Formula  Symmetry  Method  Effective mass of a hole (m*$_h$) [m₀]
CsBe$_6$Si$_2$P$_2$S$_4$Cl$_{10}$  Pmm2, orthorhombic  ML-r2SCAN+rVV10  2.6
K$_2$MnSnBr$_6$  R$\bar{3}$, rhombohedral  ML-r2SCAN+U+rVV10  1.2
C10H8Cl2N2Pd  C2/c  ML-r2SCAN+rVV10  10
Eu$_5$Y$_{11}$O$_{24}$  P1, triclinic  ML-r²SCAN  14
Cs$_2$Na$_2$VPtF$_{13}$  C2/c, monoclinic  ML-r²SCAN  22
FrNb(AsO$_4$)$_2$  C2/m, monoclinic  ML-r²SCAN  5
rubidium hexachlorotechnetate  Fm$\bar{3}$m, cubic  ML-r2SCAN+rVV10  2.9
Rb4Ge3Br10  I4/mmm  ML-r2SCAN+rVV10  0.14